# Surrogate-model predictions for known or invented materials

P₆Pt₈Au₇ [No. 65] by ML-r2SCAN → R(450 nm) 49.2 %
Ag₂Mn₂NaSb₁₂ [No. 72] by ML-r²SCAN+rVV10 → R(450 nm) 61.6 %
ReYB [No. 156] by ML-r2SCAN → R(450 nm) 46.5 %
FeSi₃ [No. 2] by ML-r2SCAN → R(450 nm) 50.3 %
In₅ZnPtBa [No. 44] by ML-r2SCAN → R(450 nm) 62.5 %
Pt₅GeSi [No. 123] by ML-r2SCAN → R(450 nm) 60.5 %
CoInAs₂ [No. 166] by ML-r2SCAN → R(450 nm) 53.3 %
Ag₅La₇Sr [No. 44] by ML-r2SCAN → R(450 nm) 54.3 %
In₂V₃Co₃ [No. 47] by ML-r2SCAN → R(450 nm) 56.6 %
ZnPbTi₆ [No. 123] by ML-r2SCAN → R(450 nm) 50.3 %
W₂RhNiLa [No. 129] by ML-r2SCAN → R(450 nm) 55.1 %
AlIr2Ga3 [P4/mmm] by ML-r2SCAN → R(450 nm) 50.1 %